amorphous Hf63B18Na13Mo6 oxide by ML-DFT (r2SCAN) (remark: a learned potential made the glass) => static dielectric constant 14.6
Mg3Se2S in Cc, Br replacing Se (BrSe) by ML-hybrid DFT (HSE06) (remark: further charges may be stable) => (+/0) level relative to the valence band maximum 3.78 eV
C5H11Br2O3Bi in P-1 by ML-r2SCAN+rVV10 => compression modulus 13.9 GPa
CaCuZn2Ni in Imm2 by ML-DFT (r2SCAN) => formation energy from the elements -0.17 eV per atom